According to ML-r²SCAN+rVV10, the strontium zinc antimonide Sr3Zn2Sb4 [C2/m] has an imaginary part of the dielectric function at 633 nm of 6.6.